- BeTe(001) covered by Ni₃Si: ML-r2SCAN with HSE06 band edges (remark: this method failed a lab check) n-SBH 1.98 eV
- Ba₃Mn₂O₉Zr [P6₃/mmc], at 300 K: ML-r2SCAN+U κ_lat without phonon-isotope scattering 6.3 W/m·K
- antifluorite Rh₂P(111)/cubic BaSnO₃(100): ML-r2SCAN+rVV10 with HSE06 band edges (remark: this method failed a lab check) n-SBH 0.15 eV
- Rb2WO2F4 [P-1]: ML-DFT-r2SCAN formation energy per atom -2.87 eV/atom
- Mg3AgAl [Cmcm], (130) surface: ML-DFT-r2SCAN surface energy 0.81 J/m^2
- H₂La₂S [P-3m1]: ML-DFT-r2SCAN resistivity ρ at 300 K 25.6 uOhm cm
- AlZr [P4/mmm], (110) surface plane: ML-DFT-r2SCAN WF 3.79 eV
- CH3EuO7S [Pm], C on Eu's site: ML-r2SCAN with HSE06 band edges (remark: further charges may be stable) acceptor ionization energy (0/-) 2.53 eV
- CuSnZr [Pnma], (201) surface plane: ML-DFT-r2SCAN energy of sulfur adsorption with the regularized-restored SCAN (r²SCAN) functional -2.94 eV
- MgCdAsCl [Pmma], (001) surface: ML-r2SCAN+rVV10 surface energy 0.27 J/m^2
- Al₃Ga₃I₁₀Se₂ [P3], (01-11) surface plane: ML-DFT-r2SCAN ionization energy 6.07 eV
- In0.1875Al0.8125As/GaSb on Al0.8125Ga0.1875P(001): ML-HSE06 + SOC (remark: this method failed a lab check) Ec(second layer) - Ec(first layer) 0.06 eV
- tantalum diselenide (TaSe₂) [P-6], (20-21) surface plane: ML-DFT-r2SCAN surface energy 0.41 J/m^2
- AlIn₂MoO₆ [R3]: ML-r2SCAN+U formation energy per atom -2.25 eV/atom
- Ag₇LuP₃Sr₂ [I-4m2], (116) surface plane: ML-DFT-r2SCAN WF 3.75 eV
- Al₂MnNiO₆ [P-1], (110) surface plane: ML-r2SCAN+U ionization energy 6.69 eV
- Ca3MoO6 [R-3], interstitial O: ML-r2SCAN with HSE06 band edges (remark: further charges may be stable) donor level (+/0) above Ev 1.56 eV
- Ba₂PdSi₂ [C2/c]: ML-DFT-r2SCAN free-carrier plasma frequency 2.02 eV
- C₂ReV₂ [Fddd]: ML-DFT-r2SCAN predicted band gap Eg 0.00 eV
- amorphous Al50Si45La5 oxynitride with 35% N: ML-DFT-r2SCAN (remark: a learned potential made the glass) energy of formation -2.35 eV/atom
- InₓGa₁₋ₓAs (x = 0.125)/InₓAl₁₋ₓP (x = 0.75) heterostructure grown on InP(001): ML-HSE06 + SOC (remark: this method failed a lab check) Ev(first layer) - Ev(second layer) 0.62 eV
- As₃Be₂NSn₂ [C2], at 300 K: ML-DFT-r2SCAN κ_lat without phonon-isotope scattering 17.1 W/m·K
- C20H28S4 [P-1]: ML-DFT-r2SCAN bulk modulus 9.6 GPa
- amorphous aluminum scandium hafnium oxide (Sc/(Al+Sc+Hf) = 0.25, Hf/(Al+Sc+Hf) = 0.15): ML-r2SCAN+rVV10 (remark: a learned potential made the glass) formation energy E_f -3.46 eV/atom
- Sc(0001) on a rock salt-structured LiF(001) substrate: ML-r2SCAN+rVV10 (remark: this method failed a lab check) ideal work of separation (W_sep) 0.40 J/m^2
- trigonal SiO₂(10-10)/tetragonal Ba₂SnO₄(001) stack: ML-r2SCAN+rVV10 with HSE06 band edges Ev(film) - Ev(substrate) -1.24 eV
- tungsten diboride (WB₂) [Pnma], (100) surface plane: ML-DFT-r2SCAN WF 5.08 eV
- tetragonal CoSn₂(101)/tetragonal BaMoO₄(001): ML-r2SCAN+rVV10 with HSE06 band edges (remark: this method failed a lab check) n-SBH 1.27 eV
- cubic YMg(100)/tetragonal InPS₄(100): ML-r2SCAN+rVV10 with HSE06 band edges (remark: this method failed a lab check) n-SBH 1.31 eV
- LaN₂SeZr₄ [P-6m2]: ML-DFT-r2SCAN predicted band gap Eg 0.00 eV
- O₁₂Tm₄Zr₃ [P-1], (01-2) surface plane: ML-r2SCAN+rVV10 surface energy 1.29 J/m^2
- MoO₆Te [Cmcm]: ML-DFT-r2SCAN electronic part of the relative permittivity (εel) 5.31